A fitted model's guesses for real and hypothetical materials (not simulated directly):

crystal  symmetry  case  theory  ionization potential [eV]
orthorhombic Y₂SeS₂  Immm, #71  (011) surface  ML-r2SCAN meta-GGA  6.2
monoclinic Mg₃Ca₂Ge₂N₆  C2/c, #15  (101̄) surface  ML-r2SCAN meta-GGA  3.9
rhombohedral Mg₂Al₂C₂S  R3̄m, #166  (0001) surface  ML-r2SCAN+rVV10  4.1
CaCoOTe  P63mc  (10-10) surface  ML-r2SCAN+U  5.1
orthorhombic Gd₁₁LuAl₂₀O₄₈  F222, #22  (001) surface  ML-r2SCAN meta-GGA  5.7
LiTi2O3(OH)3  Pnma  (011) surface  ML-r2SCAN+rVV10  6.8
MgPtMoS6  P312  (0001) surface  ML-r2SCAN meta-GGA  6.3
trigonal Li₂TcI₆  P3̄1m, #162  (112̄2) surface  ML-r2SCAN+rVV10  6.2
Cd5SrFe4O12  Cmmm  (010) surface  ML-r2SCAN meta-GGA  4.9
FrHgF3  Pnma  (121) surface  ML-r2SCAN meta-GGA  6.5
cubic Yb₄GeO₈  F4̄3m, #216  (110) surface  ML-r2SCAN meta-GGA  5.1
monoclinic AgC₂O₂  P2₁/c, #14  (001) surface  ML-r2SCAN+U  5.8
As2ISe2  P21/c  (010) surface  ML-r2SCAN+rVV10  5.5
triclinic Na₄U₂Cu₆SiTeS₁₀  P1̄, #2  (110) surface  ML-r2SCAN+rVV10  4.3
tetragonal Ba₅O₂(AsO₄)₂  P42₁2, #90  (100) surface  ML-r2SCAN meta-GGA  3.6
orthorhombic ScGaO₃  Pnma, #62  (121) surface  ML-r2SCAN+U  7.0
orthorhombic Zr₃Ti₄RuO₁₆  Pca2₁, #29  (100) surface  ML-r2SCAN meta-GGA  6.1
tetragonal tellurium(VI) oxide  I4̄2d, #122  (100) surface  ML-r2SCAN meta-GGA  8.5
rhombohedral Cs₄Mn₇Sn₆Sb₁₀  R3c, #161  (112̄0) surface  ML-r2SCAN meta-GGA  3.8
C2O5F2  P41212  (101) surface  ML-r2SCAN+rVV10  9.0
trigonal Ba₃Zn₃Si₉S₈O₁₆  P3m1, #156  (0001) surface  ML-r2SCAN+rVV10  5.1
rhombohedral KBa₂InTe₃  R3m, #160  (112̄0) surface  ML-r2SCAN meta-GGA  4.1
PtSO3  C2/m  (010) surface  ML-r2SCAN+rVV10  6.0
orthorhombic RhSbO₄  Cmmm, #65  (100) surface  ML-DFT (PBEsol)  6.3
rhombohedral LuMg₂SbO₆  R3̄, #148  (21̄1̄6) surface  ML-r2SCAN meta-GGA  5.6
tetragonal InGa₂AlSb₄  P4̄2m, #111  (001) surface  ML-r2SCAN meta-GGA  4.7
monoclinic Zn₃Be₂Se₅  C2, #5  (211̄) surface  ML-r2SCAN meta-GGA  6.1
rhombohedral BiBS₃  R3̄, #148  (0001) surface  ML-r2SCAN+rVV10  6.3
hexagonal Cs₃OsN₃  P6₃/m, #176  (123̄0) surface  ML-r2SCAN+rVV10  2.2
ekanite (Ca₂ThSi₈O₂₀)  -  (112) surface  ML-r2SCAN meta-GGA  6.0
Na4(SO4)Te  P213  (100) surface  ML-r2SCAN meta-GGA  4.6
tetragonal tantalum dioxide chloride  P4/n, #85  (111) surface  ML-r2SCAN meta-GGA  8.2